Surrogate-model predictions

| Compound | Theory | Remark | Work of separation [J/m²] |
|---|---|---|---|
| cubic LaZn(111) on hexagonal La10Si8O3(10-10) | estimated r2SCAN+rVV10 | - | 1.91 |
| cubic Co2MnSi(111) on orthorhombic InI(010) | estimated r2SCAN+rVV10 | this method failed a lab check: work of separation | 1.71 |
| cubic SrMg(100) on cubic PbSe(110) | estimated r2SCAN+rVV10 | this method failed a lab check: work of separation | 1.36 |
| cubic NdSe(100) on hexagonal WC(10-10) | estimated r2SCAN+rVV10 | - | 2.79 |
| hexagonal Zr(10-10) on orthorhombic YAlO3(100) | estimated r2SCAN+rVV10 | this method failed a lab check: work of separation | 2.29 |
| cubic LiZn(100) on trigonal MgI2(0001) | estimated r2SCAN+rVV10 | this method failed a lab check: work of separation | 0.21 |
| I-42d AgGaS2(110) on Cmc21 Bi2SiO5(110) | estimated r2SCAN+rVV10 | - | 0.88 |
| cubic Nb3Ge(100) on orthorhombic CsCuO(100) | estimated r2SCAN+rVV10 | this method failed a lab check: work of separation | 1.46 |